Estimated by a model fitted to DFT

surrogate HSE06 hybrid DFT gives the vacancy–lanthanum complex (V_O–La_Ge) in rutile GeO₂ (remark: shallow levels aren't counted) a (-/+) charge transition level above the VBM of 3.15 eV.
ML-predicted HSE06 hybrid DFT gives the vacancy–iron complex (V_N–Fe_Al) in AlN (remark: shallow levels aren't counted) a (2-/-) charge transition level above the VBM of 5.07 eV.
ML-predicted HSE06 hybrid DFT predicts that Nb on Hf's site next to Sr on Hf's site in HfO2 (space group Pca21) (remark: shallow levels aren't counted) has a (2-/-) charge transition level above the VBM of 4.2 eV.
estimated HSE06 hybrid DFT predicts that the carbon–titanium complex (Cᵢ–Ti_Al) in AlAs (remark: shallow levels aren't counted) has a (0/+) charge transition level above the VBM of 0.78 eV.
ML-predicted HSE06 hybrid DFT gives the germanium–iron complex (Ge_Al–Fe_Al) in sapphire (Al₂O₃) (remark: shallow levels aren't counted) a (0/+) charge transition level above the VBM of 3.65 eV.
estimated HSE06 hybrid DFT gives the chlorine–gallium complex (Clᵢ–Ga_In) in bixbyite In₂O₃ (remark: shallow levels aren't counted) a (+/2+) charge transition level above the VBM of 0.14 eV.
ML-estimated HSE06 hybrid DFT predicts that Li on B's site next to S on N's site in h-BN (space group P63/mmc) (remark: shallow levels aren't counted) has a (-/0) charge transition level above the VBM of 1.9 eV.
ML-HSE06 hybrid DFT gives the vacancy–calcium complex (V_O–Ca_Ce) in ceria (CeO₂) (space group Fm3̄m) (remark: shallow levels aren't counted) a (-/0) charge transition level above the VBM of 3.16 eV.
ML-HSE06 hybrid DFT predicts that the magnesium–boron complex (Mg_Si–B_C) in 4H-SiC (remark: shallow levels aren't counted) has a (-/0) charge transition level above the VBM of 0.86 eV.
surrogate HSE06 hybrid DFT predicts that the strontium–sulfur complex (Sr_Si–S_N) in beta-Si₃N₄ (remark: shallow levels aren't counted) has a (-/0) charge transition level above the VBM of 1.73 eV.
surrogate HSE06 hybrid DFT predicts that the oxygen–sodium complex (Oᵢ–Na_Ga) in beta-Ga₂O₃ (space group C2/m) (remark: shallow levels aren't counted) has a (2-/-) charge transition level above the VBM of 2.61 eV.
ML-predicted HSE06 hybrid DFT predicts that the phosphorus–copper complex (P_O–Cu_Si) in α-quartz SiO₂ (space group P3₂21) (remark: shallow levels aren't counted) has a (-/0) charge transition level above the VBM of 3.45 eV.
ML-estimated HSE06 hybrid DFT gives the manganese–vacancy complex (Mnᵢ–V_Si) in Si (remark: shallow levels aren't counted) a (0/+) charge transition level above the VBM of 0.36 eV.
estimated HSE06 hybrid DFT gives the nickel–nitrogen complex (Niᵢ–N_O) in rhombohedral LaAlO₃ (remark: shallow levels aren't counted) a (5+/7+) charge transition level above the VBM of 0.35 eV.
ML-estimated HSE06 hybrid DFT predicts that the magnesium–aluminum complex (Mg_In–Al_Zn) in InGaZnO₄ (space group P2/m) (alloy with ordered site occupancy) (remark: shallow levels aren't counted) has a (0/+) charge transition level above the VBM of 0.16 eV.
ML-HSE06 hybrid DFT gives the vacancy–niobium complex (V_O–Nb_Mg) in MgO (remark: shallow levels aren't counted) a (-/0) charge transition level above the VBM of 6.27 eV.
surrogate HSE06 hybrid DFT gives the niobium–silver complex (Nb_In–Ag_In) in InP (remark: shallow levels aren't counted) a (-/0) charge transition level above the VBM of 1.28 eV.
surrogate HSE06 hybrid DFT gives N on O's site next to interstitial C in hexagonal La2O3 (space group P-3m1) (remark: shallow levels aren't counted) a (-/+) charge transition level above the VBM of 3.45 eV.
ML-estimated HSE06 hybrid DFT gives the lithium–zirconium complex (Liᵢ–Zr_Be) in α-BeO (remark: shallow levels aren't counted) a (-/+) charge transition level above the VBM of 7.37 eV.
ML-estimated HSE06 hybrid DFT predicts that the niobium–niobium complex (Nb_Zr–Nb_Zr) in monoclinic ZrO₂ (remark: shallow levels aren't counted) has a (-/0) charge transition level above the VBM of 4.4 eV.
ML-HSE06 hybrid DFT predicts that the hafnium–tellurium complex (Hfᵢ–Te_O) in zircon-type HfSiO₄ (remark: shallow levels aren't counted) has a (4+/6+) charge transition level above the VBM of 0.57 eV.
surrogate HSE06 hybrid DFT gives the nitrogen–boron complex (Nᵢ–B_Ga) in GaAs (remark: shallow levels aren't counted) a (0/+) charge transition level above the VBM of 0.25 eV.
ML-estimated HSE06 hybrid DFT predicts that the phosphorus–phosphorus complex (P_Se–P_Se) in 2H-WSe₂ (remark: shallow levels aren't counted) has a (2-/-) charge transition level above the VBM of 0.53 eV.
ML-HSE06 hybrid DFT predicts that the nitrogen–boron complex (N_O–B_Zr) in HfZrO₄ (space group Pc) (alloy with ordered site occupancy) (remark: shallow levels aren't counted) has a (4-/2-) charge transition level above the VBM of 5.57 eV.